Rough figures, taken from calculations and perturbed at random

formula	space group	system	method	remark	result
alpha-quartz silicon(IV) oxide	-	Li_i–v_Si	approximate hybrid DFT (HSE06)	the host may rearrange around v_Si–Li_i(0)	binding energy E_b (positive = bound) for neutral defects 5.39 eV
A-type lanthanum sesquioxide	-	Y_La–N_O	approximate hybrid DFT (HSE06)	the host may rearrange around N_O–Y_La(+2)	ε(+2/0) − E_v 2.05 eV
HfZrO4 (hafnium zirconate)	Pc	La_Zr–Ga_Hf, ordered alloy	approximate hybrid DFT (HSE06)	some electrons of Ga_Hf–La_Zr(-4) may be the host's own; the host may rearrange around Ga_Hf–La_Zr(-4)	ε(-2/-4) − E_v 5.58 eV
zinc-blende InP	F-43m	Cd on In's site next to Sn on In's site	approximate hybrid DFT (HSE06)	-	binding energy E_b (positive = bound) for Fermi energy at the valence band edge 0.27 eV